Machine-learning estimates for possibly hypothetical materials (not simulated directly)

Calculations on Tl-doped Ag at 800 K with ML-r2SCAN yield a grain boundary segregation free energy of -0.23 eV.
With ML-r2SCAN+rVV10, we obtain for a neutral Tl vacancy in Tl2YP2S7 (C2/c) (Tl-rich) an E_form of 2.28 eV.
With ML-r2SCAN+rVV10, we obtain for Au(111) in contact with TiSi-terminated Mn5Si3-structured Ti5Si3(10−11) (remark: this method failed a lab check) a work of interfacial separation per unit area of 3.05 J m-2.
Calculations on Rb6CaLa2Cu12O14 (#8) with ML-HSE06 yield a high-frequency dielectric constant of 3.49.
With ML-r2SCAN+rVV10, we obtain for NaNi2In9 (P6/mmm) an enthalpy of formation of -0.12 eV per atom.
With ML-r2SCAN+rVV10 with HSE06 band edges, we obtain for the t-HfO2(101)/orthorhombic FeP2(010) interface a valence band offset ΔE_v (positive if lower in the substrate) of -2.85 eV.
With ML-r2SCAN+rVV10, we obtain for Pb4OTe3 (#166) a m_e* of 0.220 mₑ.
With ML-RPBE, we obtain for the (210) surface of GdIrBi (Pnma) a RPBE-calculated hydrogen adsorption energy ΔE_H* of -0.56 eV.
With ML-r2SCAN, we obtain for the (10-16) surface of ZnPd2Ti (P63/mmc) a surface energy σ of 1.69 J m-2.
Calculations on crystalline HfZrN2 on top of amorphous ZrO2 with ML-r2SCAN (remark: a learned potential made the glass; this method failed a lab check) yield an effective metal work function of 3.63 eV.
With ML-r2SCAN+U, we obtain for Hf3MgV4Bi2O18 (R-3m) an enthalpy of formation of -2.73 eV per atom.
With ML-HSE06, we obtain for GeSi2Te5 (P-3m1) a predicted band gap of 0.00 eV.
With ML-HSE06 with spin–orbit coupling, we obtain for the In0.75Ga0.25As/In0.1875Al0.3125Ga0.5As heterojunction on a (001) GaAs substrate (remark: this method failed a lab check) a conduction band offset ΔE_c (positive if lower in the first layer) of 0.68 eV.
Calculations on a H_S center in PtS (#84) with ML-r2SCAN with HSE06 band edges (remark: further charges may be stable) yield a (0/1-) level relative to the valence band maximum of 1.02 eV.
With ML-r2SCAN, we obtain for Ti3GaN (#63) a r2SCAN plasma frequency of 3.68 eV.
With ML-r2SCAN, we obtain for HoAlB4(111) surface (#55) a work function φ of 3.88 eV.
With ML-r2SCAN+rVV10, we obtain for CrB-type NiB(010)/kesterite-type Cu2ZnGeTe4(001) (remark: this method failed a lab check) an interface separation energy of 1.36 J m-2.
Calculations on ML Bi2Se3 contacted by PdBi2 with ML-r2SCAN+rVV10 with HSE06 band edges (remark: this method failed a lab check) yield a Schottky barrier height for electrons of -0.83 eV.
With ML-r2SCAN+rVV10 with HSE06 band edges, we obtain for S vacancy in Ba2Zr3S8 (C2/m) (remark: further charges may be stable) a (0/1-) level relative to the valence band maximum of 2.44 eV.
Calculations on Li2SrGeTe4 (#82) with ML-HSEsol yield an enthalpy of formation of -0.93 eV per atom.
With ML-r2SCAN+rVV10, we obtain for KHfReN4(0001) surface (#147) an IP of 4.46 eV.
With ML-r2SCAN, we obtain for VPd3Au2(061) surface (#65) a surface energy σ of 1.42 J m-2.
Calculations on Y2CoNi3P4 (#115) with ML-r2SCAN yield a shear modulus of 79 GPa.
With ML-r2SCAN, we obtain for amorphous MgSiON (27.7 at.% Mg, 18.5 at.% Si, 32.3 at.% O and 21.5 at.% N) (remark: a learned potential made the glass) a predicted bandgap energy with band tails included of 2.94 eV.